Properties predicted by machine learning for possibly hypothetical materials (not first-principles results)

When a (1 0 1) slab of HfGaTlTe4 in No. 62 is calculated with ML-r²SCAN, the ionization potential is 4.8 eV.
We ran ML-r²SCAN on a (1 3 0) slab of Gd2SrO4 in No. 63 and found that its ionization potential is 4.2 eV.